Surrogate-model predictions

Formula	Method	Remark	Work of separation [J/m²]
P2/c ZnWO4(010) on Fm-3m BaSe(100)	estimated r2SCAN+rVV10	-	0.93
orthorhombic perovskite SrNbO3 (101)/cementite-type Cr3C (011) stack	estimated r2SCAN+rVV10	-	3.47
P63/mmc NbSe2(0001) on P-3m1 MgAl2C2(0001)	estimated r2SCAN+rVV10	this method failed a lab check: work of separation	1.42
CsCl-type VTc (110)/rhombohedral BiAlO3 (11-20) stack	estimated r2SCAN+rVV10	this method failed a lab check: work of separation	3.42
oP10-CrB4 (101)/tetragonal BaTiO3 (100) stack	estimated r2SCAN+rVV10	this method failed a lab check: work of separation	1.83
body-centered cubic Na (110)/half-Heusler NdPdBi (110) stack	estimated r2SCAN+rVV10	this method failed a lab check: work of separation	1
trigonal Sb2Te (0001)/tetragonal CuAl2 (110) stack	estimated r2SCAN+rVV10	-	0.75
fcc Cu (110)/rhombohedral CuAlO2 (01-12) stack	estimated r2SCAN+rVV10	this method failed a lab check: work of separation	1.28
Fd-3m Bi2Ru2O7(111) on C2/m NbSb2(10-1)	estimated r2SCAN+rVV10	-	1.31
orthorhombic TiGe2 (010)/hexagonal GaN (11-20) stack	estimated r2SCAN+rVV10	this method failed a lab check: work of separation	1.57
tetragonal InGaAs2 (001) [zincblende (100)]/hexagonal InN (10-10) stack	estimated r2SCAN+rVV10	-	1.54
P42/mnm MoO2(100) on Pnna SnWO4(010)	estimated r2SCAN+rVV10	this method failed a lab check: work of separation	0.54